# Machine-learning estimates for known or invented materials

* Sr5As3F (No. 193): ML-r²SCAN+rVV10 energy of formation -1.89 eV per atom